compound  symmetry  system  theory  heat capacity at constant volume (Cv) [MJ/(m³ K)]
triclinic ZnAl2Te3S  P1, no. 1  T/K = 300  ML-r²SCAN+rVV10  1.36
tetragonal NaZnRhF6  I-4, no. 82  T/K = 300  ML-DFT (r2SCAN)  2.77
monoclinic ZnOsO4  P2/c, no. 13  T/K = 300  ML-DFT (r2SCAN)  2.94
Zr25Te2O51  P2/c  at 300 K  ML-DFT (r2SCAN)  2.59
triclinic Dy2Co(SO4)2(SeO3)2  P-1, no. 2  T/K = 300  ML-r²SCAN+U  2.17
cubic HgTl2S4  Fd-3m, no. 227  T/K = 300  ML-DFT (r2SCAN)  1.58
trigonal Sr3Mg2Cu2P4  P-3m1, no. 164  T/K = 300  ML-DFT (r2SCAN)  1.75
monoclinic Cu2ZnSnTe3S  Cm, no. 8  T/K = 300  ML-r²SCAN+rVV10  1.53
orthorhombic MnSbMo3Au12O15  Amm2, no. 38  T/K = 300  ML-r²SCAN+U  2.19
monoclinic Na2MnZr2S6  C2/m, no. 12  T/K = 300  ML-r²SCAN+rVV10  1.76
orthorhombic TiRu2O7  P2_12_12, no. 18  T/K = 300  ML-r²SCAN+U  2.81
orthorhombic TiP2Se6  Fdd2, no. 43  T/K = 300  ML-DFT (r2SCAN)  1.29
rhombohedral MnPS3  R-3, no. 148  T/K = 300  ML-r²SCAN+rVV10  1.74
NaMnRhF6  P321  at 300 K  ML-r²SCAN+U  2.67
orthorhombic Sr2Ni(SeO3)3  Imma, no. 74  T/K = 300  ML-r²SCAN+U  2.20
Rb2Sn(IO3)6  R-3  at 300 K  ML-DFT (r2SCAN)  1.99
cubic Ba2Cu2ThS5  P-43n, no. 218  T/K = 300  ML-r²SCAN+rVV10  1.62
tetragonal ZnGa2HfN4  I-42m, no. 121  T/K = 300  ML-DFT (r2SCAN)  2.49
orthorhombic HgCd2SeS2  Cmc2_1, no. 36  T/K = 300  ML-r²SCAN+rVV10  1.48
triclinic K4RbHoZr2O8  P-1, no. 2  T/K = 300  ML-DFT (r2SCAN)  2.09
trigonal NaSrZnGa2Br9  P3, no. 143  T/K = 300  ML-DFT (r2SCAN)  1.26
orthorhombic Sr2ZnGa(BO3)3  Imm2, no. 44  T/K = 300  ML-DFT (r2SCAN)  2.33
monoclinic AgSbH2Cl8  C2/m, no. 12  T/K = 300  ML-r²SCAN+rVV10  1.49
cubic OTe2  Pa-3, no. 205  T/K = 300  ML-DFT (r2SCAN)  1.54
K2LiPO4  C2/m  at 300 K  ML-DFT (r2SCAN)  2.20
tetragonal Sr3Ca2Co5Te10O30  I-4, no. 82  T/K = 300  ML-r²SCAN+U  2.18
orthorhombic BaCa5Si2Te10  P2_12_12_1, no. 19  T/K = 300  ML-r²SCAN+rVV10  1.23
orthorhombic Ag2CdGeSe2S2  Fmm2, no. 42  T/K = 300  ML-DFT (r2SCAN)  1.58
orthorhombic Sr2Rh2O5  Pnma, no. 62  T/K = 300  ML-DFT (r2SCAN)  2.56
Sr2HgSn2O7  P-421m  at 300 K  ML-DFT (r2SCAN)  2.21
monoclinic MnCoF4  P2_1/c, no. 14  T/K = 300  ML-r²SCAN+U  2.92